compound  symmetry  theory  result
VZnMoAuC  P3m1  ML-DFT-r2SCAN  universal anisotropy 0.63
calcium yttrium tantalum oxide (Ca2YTaO6)  Pc  ML-DFT-r2SCAN  Fröhlich coupling constant α for electrons 4.2